Estimates for ideal, clean interfaces

crystal & functional & remark & result \\
\hline
F-43m InAs(100) on I-43m Ca4Al6O13(100) & estimated r²SCAN+rVV10 & - & work of separation per unit area 0.84 J/m^2 \\
titanium monoboride (210)/diiridium phosphide (100) junction & estimated r²SCAN+rVV10 & - & work of separation per unit area 5.73 J/m^2 \\
PdCoO2(01-12)/calcium(110) junction & estimated r²SCAN+rVV10 & - & work of separation per unit area 2.76 J/m^2 \\
tetragonal yttrium disilicide (001)/hafnium tritelluride (001) junction & estimated r²SCAN+rVV10 & - & work of separation per unit area 0.57 J/m^2 \\
P-3m1 Cs2PtC2(10-10) on P-3m1 La2O2S(01-11) & estimated r²SCAN+rVV10 & - & work of separation per unit area 0.24 J/m^2 \\
neodymium monotelluride (100)/Si2CN4(100) junction & estimated r²SCAN+rVV10 & this method failed a lab check: work of separation & work of separation per unit area 1.23 J/m^2 \\
bismuth ruthenate (110)/CoGa(110) junction & estimated r²SCAN+rVV10 & - & work of separation per unit area 1.96 J/m^2 \\
ditantalum silicide (211)/potassium chloride (100) junction & estimated r²SCAN+rVV10 & this method failed a lab check: work of separation & work of separation per unit area 0.5 J/m^2 \\
Pm-3n V3Ge(110) on Pm-3m HoRh(110) & estimated r²SCAN+rVV10 & - & work of separation per unit area 3.95 J/m^2 \\
thallium(III) fluoride (101)/barium hexafluoronickelate(IV) (10-10) junction & estimated r²SCAN+rVV10 & - & work of separation per unit area 0.3 J/m^2 \\
dysprosium(0001)/trinickel phosphide (110) junction & estimated r²SCAN+rVV10 & - & work of separation per unit area 3.46 J/m^2 \\
AgMg(110) coating on tin dioxide (110) & estimated r²SCAN+rVV10 & this method failed a lab check: a work of adhesion's change between two substrates & interface separation energy 2.01 J/m^2 \\